Within ML-r2SCAN, the (121) surface of Sc8InSe4 (I4/m) is found to have a work function Φ of 3.3 eV. the MoSi2(110)/GaTe monolayer junction was studied in ML-r2SCAN+rVV10, where its unrelaxed work of separation W_sep equals 0.8 J/m2.